Estimated by a model fitted to DFT

According to ML-estimated HSE06, interstitial H in the first coordination shell of one K atom in an interstitial position in α-quartz SiO2 [P3221] has a binding energy (positive if they attract) (H_i(-1) + K_i(+1) → H_i–K_i(0)) of 1.84 eV.

At the ML-estimated HSE06 level, the Lu_Hf substitutional defect and a single Lu atom replacing Hf on neighbouring sites in polar orthorhombic HfO2 shows an association energy for Lu_Hf(0) + Lu_Hf(0) → Lu_Hf–Lu_Hf(0) of 0.73 eV.

According to ML-predicted HSE06, Zn substituting for In in the first coordination shell of Hf at a site normally held by In in In0.5Ga0.5As, with In and Ga in alternate (001) planes (the real alloy is mostly random) has a binding energy when E_F lies at the conduction band's bottom of 0.26 eV.

According to ML-HSE06, a Fe_B substitution next to a Fe atom occupying a B site in h-BN [P63/mmc] has a pair binding energy at total charge -1 of 0.77 eV.

According to ML-HSE06, a complex of substitutional S on the N sublattice and a Ni_i interstitial in w-AlN has a charge-neutral pair binding energy of 0.66 eV.

According to ML-predicted HSE06, the As_i-Fe_i pair in cubic BAs has a binding energy associated with As_i(0) + Fe_i(+1) → As_i–Fe_i(+1) of 1.43 eV.

At the surrogate HSE06 level, the Ga_O-Li_Al pair in α-Al2O3 shows a reaction energy gain for Ga_O(+1) + Li_Al(-2) → Ga_O–Li_Al(-1) of 1.82 eV.

According to ML-predicted HSE06, Sb at a Si site next to an extra, interstitial Be atom in silicon has a fixed-charge binding energy for Sb_Si(+1) + Be_i(0) → Sb_Si–Be_i(+1) of 0.37 eV.

At the ML-HSE06 level, the O_Ga-Ti_Ga pair in β-Ga2O3 [C2/m] shows a binding energy (positive if they attract) (O_Ga(0) + Ti_Ga(+1) → O_Ga–Ti_Ga(+1)) of 0.53 eV.

At the ML-HSE06 level, the O_i defect in the first coordination shell of P at a site normally held by Zn in InGaZnO4 [P2/m] (an ordered alloy) shows a fixed-charge binding energy for P_Zn(+1) + O_i(0) → P_Zn–O_i(+1) of 2.34 eV.

According to ML-predicted HSE06, interstitial H next to interstitial N in zinc-blende InP [F-43m] has a binding energy (positive if they attract) (H_i(+1) + N_i(-1) → H_i–N_i(0)) of 1.89 eV.

At the estimated HSE06 level, Cl on C's site next to N on C's site in 3C-SiC shows a binding energy (positive if they attract) (Fermi level at mid-gap) of -1.08 eV.

According to surrogate HSE06, the H interstitial as a nearest neighbour of the Zn-on-Ge substitution in germanium has an association energy for Zn_Ge(-2) + H_i(+1) → Zn_Ge–H_i(-1) of 1.1 eV.

According to estimated HSE06, the 1NN complex of Li occupying one Zn site with the Ga_Zn substitutional defect in zinc-blende ZnSe has a defect-pair binding energy for Ga_Zn(+1) + Li_Zn(-1) → Ga_Zn–Li_Zn(0) of 0.44 eV.

At the surrogate HSE06 level, the C_Zr-Cl_i pair in monoclinic ZrO2 shows a binding energy for all-neutral constituents of 1.6 eV.

According to estimated HSE06, interstitial Mn beside C in place of one O atom in rutile SnO2 [P42/mnm] has a pair binding energy at total charge +2 of 1.39 eV.